| Crystal | Space group | System | Method | Remark | Result |
|---|---|---|---|---|---|
| orthorhombic actinium bismuth ruthenium oxide (AcBi<sub>2</sub>RuO<sub>8</sub>) | Cmmm | - | ML-r2SCAN meta-GGA | - | estimated band gap 0.00 eV |
| orthorhombic lithium iron fluoride (Li<sub>2</sub>FeF<sub>4</sub>) | Pmmm | - | ML-r2SCAN+U | - | m<sub>e</sub>* 2.55 mₑ |
| (100)-oriented monoclinic VReTe<sub>2</sub>O<sub>12</sub> surface | P2<sub>1</sub> | from the bulk band edges | ML-HSE06 hybrid DFT | - | ionization potential 10.24 eV |
| a-As<sub>0.46</sub>S<sub>0.31</sub>Te<sub>0.15</sub>Sb<sub>0.08</sub> | - | - | ML-HSE06 hybrid DFT | a learned potential made the glass | estimated gap without tail states 1.85 eV |